Rough figures, taken from calculations and perturbed at random

compound	case	method	remark	energy gain upon S_O(0) + Li_i(0) → S_O–Li_i(0) [eV]
monoclinic HfO2	S_O-Li_i complex	approximate HSE06	some electrons of S_O–Li_i(0) may be the host's own; a level of S_O–Li_i may be missing	0.25